Machine-learning estimates, not calculations

compound & symmetry & system & method & migration barrier [eV] \\
\hline
tetragonal zirconium(IV) oxide & - & migration of the bismuth interstitial, triply positive & estimated r2SCAN & 2 \\
zinc blende gallium monophosphide & - & migration of the sulfur interstitial, doubly negative & estimated r2SCAN & 1.15 \\
wurtzite gallium mononitride & - & migration of the chromium interstitial, doubly positive & ML-estimated r2SCAN & 1.56 \\
β-trisilicon tetranitride & - & migration of the boron interstitial, triply positive & ML-predicted r2SCAN & 0.64 \\
rhombohedral lithium metatantalate & - & migration of the calcium interstitial, doubly positive & ML-estimated HSE06 & 1.89 \\
wurtzite zinc monoxide & - & diffusion of oxygen-site nitrogen via oxygen vacancies, singly negative & surrogate HSE06 & 2.92 \\
fluorite-type calcium difluoride & - & migration of the bromine interstitial, singly positive & ML-predicted r2SCAN & 1 \\
rutile germanium(IV) oxide & - & migration of the arsenic interstitial, net charge +5 & ML-predicted r2SCAN & 1.32 \\
4H-carborundum & - & migration of the manganese interstitial, singly negative & ML-predicted r2SCAN & 2.61 \\
bulk 2H-tungsten(IV) selenide & - & migration of the gallium interstitial, singly negative & surrogate r2SCAN & 1.23 \\
GaSb & F-43m & W migration by the interstitial mechanism, zinc-blende, charge 0 & surrogate HSE06 & 1.04 \\
hexagonal lanthanum sesquioxide & - & migration of the tantalum interstitial, singly positive & ML-estimated r2SCAN & 1.44 \\
diamond-cubic carbon & - & migration of the silver interstitial, singly positive & ML-estimated HSE06 & 2.54 \\
ordered zinc blende In$_{0.5}$Ga$_{0.5}$As & - & migration of the molybdenum interstitial, net charge 0 & ML-predicted r2SCAN & 0.71 \\
Ta & Im-3m & Ga migration by the vacancy mechanism, bcc, on Ta's site, paired with a vacancy of Ta & surrogate r2SCAN & 0.97 \\
rock salt magnesium monoxide & - & migration of the selenium interstitial, net charge 0 & surrogate r2SCAN & 1.16 \\
tetragonal strontium titanium trioxide & - & migration of the phosphorus interstitial, singly negative & ML-HSE06 & 1.2 \\
α-quartz silicon(IV) oxide & - & migration of the nitrogen interstitial, singly positive & ML-predicted r2SCAN & 1.41 \\
Rh & Fm-3m & Ga migration by the vacancy mechanism, fcc, on Rh's site, paired with a vacancy of Rh & estimated r2SCAN & 1.74 \\
β-gallium sesquioxide & - & diffusion of gallium-site sodium via gallium vacancies, net charge -5 & ML-predicted r2SCAN & 1.91 \\
zinc blende ZnTe & - & diffusion of tellurium-site iodine via tellurium vacancies, doubly positive & surrogate r2SCAN & 1.75 \\
orthorhombic yttrium(III) fluoride & - & migration of the platinum interstitial, net charge +4 & estimated r2SCAN & 2.41 \\
Al2O3 & R-3c & Fe migration by the interstitial mechanism, corundum, charge +4 & ML-r2SCAN & 4.51 \\
wurtzite beryllium monoxide & - & migration of the gold interstitial, net charge 0 & ML-estimated r2SCAN & 0.92 \\